Estimates, from a fitted model

For each compound: ML-estimated formation enthalpy [eV atom⁻¹]; ML-estimated thermal conductivity [W/m·K]; ML-estimated volume per atom V₀ [Å³]
MgP = -0.68, 3.64, 19.67
Mn(CH3)2Br2 = -0.35, 1.80, 13.46
MnHg2Ge = -0.01, 9.4, 19.79
Tb3NiInS7 = -1.68, 1.21, 21.0
cubic Nd2Mn2O7 [Fd-3m, No. 227] = -2.88, 3.90, 11.63
BeCd3S4 = -0.86, 3.38, 21.8
BaFe2 = 0.20, 5.4, 22.3
LiH4ClO4 = -0.76, 1.20, 10.30
Cu2Pd = -0.11, 215, 12.80
LaSbAl2As2 = -0.84, 3.12, 25.2
B3Co = -0.19, 21.5, 7.31
ScBi4BrO7 = -1.76, 0.94, 16.81
YRu2 = -0.26, 13.8, 17.71
TlAgS2 = -0.19, 1.06, 25.0
TiTc2 = -0.34, 22.7, 15.15
HfFe = -0.29, 57, 15.66
Li2H2SeRh5 = -0.32, 28.4, 11.34
Ge0.97Sn0.03S = -0.35, 1.58, 21.0
Cs2SeBr6 = -1.08, 0.498, 34.1
Ni(GaH4)2 = 0.04, 3.72, 10.97
KTl = -0.21, 3.03, 35.9
NbPO4 = -2.65, 3.63, 12.68
Ba7MnN4 = -0.61, 0.89, 31.1
Zr2ReW = -0.18, 36.9, 18.61